Chapter 3 focuses on Cs2NaSiCl6 (space group Immm, no. 71), with an ML-estimated volume per atom of 29 Å^3.
The room-temperature ML-estimated lattice component of the thermal conductivity of BaAg2Te2 is 0.54 W/(m K).
The standard ML-estimated compression modulus of Ca2H3F is 59 GPa.
Reminder to self: ML-estimated band gap of CuH4N2O8 = 3.53 electron volts.
V2Mo2O11 / ML-estimated energy gap / 2.3 eV
The ML-estimated direct gap of Rb3Ta2SbSe11 is on the order of 1.85 eV.
The reference value for the ML-estimated refractive index of Mn2SO5 is 1.66.
Typical ML-estimated E_g of Ba3Ag2Ge2Se8: 1.80 electron-volts
Quick answer: Li2GeS3 has a room-temperature ML-estimated volume per atom V₀ of 20 Å³.
NdInSbP's ML-estimated heat of formation is -0.8 eV/atom.
By comparison, the ML-estimated elastic constant C12 of cubic CaTlF3 is 34.2 GPa.
CeCo2Al9 has an ML-estimated Debye temperature θ_D of 500 K.